Estimates, from a fitted model

Under ambient conditions, SiNi2S4 has an ML-estimated elastic constant C12 of 43 GPa.
For the model, Ta0.4W0.6 gets an ML-estimated elastic stiffness constant C12 of 172 GPa.